Learned estimates of DFT results for possibly hypothetical materials (not calculations)

| Crystal | Symmetry | Case | Theory | Remark | Result |
|---|---|---|---|---|---|
| BaCr2Te4 | P-1 | - | ML-r²SCAN | - | energy of cohesion 3.45 eV per atom |
| Au8InGa2 | C2/m | - | ML-r²SCAN | - | maximum ρλ over the transport axes 17.1 ×10⁻¹⁶ Ω m² |
| PbU2S5 | P21/c | As on S's site, in the growth that favours it most | ML-r²SCAN with HSE06 band edges | further charges may be stable | formation energy (charge -1, Fermi level at VBM) 1.73 eV |
| AgZr2N | R3m | - | ML-r²SCAN | - | Q_LSP (−ε′/ε″) at 633 nm 0.25 |
| Tl2NaFeGa2Te6 | P63/mmc | - | ML-r²SCAN+rVV10 | - | maximum magnetic moment on an individual atom 3.53 μ_B |
| La8Hf3Si3O24 | Pmm2 | at 300 K | ML-r²SCAN | - | off-diagonal contribution to lattice thermal conductivity in percent 31.9 |
| KNpF6 | R-3 | - | ML-r²SCAN | - | elastic modulus 24.0 GPa |
| Ba8RhNi2Sb | P2/m | - | ML-r²SCAN | - | unscreened intraband plasma energy 1.51 eV |
| Y2MnIr4Ga3 | P-4m2 | - | ML-r²SCAN | - | maximum ρλ over the transport axes 44.2 ×10⁻¹⁶ Ω m² |
| La2Ni2Sn | Cmmm | - | ML-r²SCAN | - | ε″ (interband, 3 eV) 13.0 |
| Al4Zn13Cr3Ga11Ni6 | P3m1 | - | ML-r²SCAN | - | transverse elastic wave velocity vt 2.82 km/s |
| NaMg2Zr5N4 | P-3m1 | - | ML-r²SCAN | - | largest principal value of ωp 3.47 eV |
| Yb2Al3S6 | C2/m | - | ML-r²SCAN | - | magnetic moment 0.005 μB per atom |
| Ca2Ir2Rb3Ge | Cm | - | ML-r²SCAN | - | ρ0λ product 43.9 ×10⁻¹⁶ Ω m² |
| BaMgAu2Al2 | Pmmn | - | ML-r²SCAN | - | smallest principal plasma frequency 1.80 eV |
| Mn12RhPt3 | Pnma | - | ML-r²SCAN | - | energy of cohesion 4.24 eV per atom |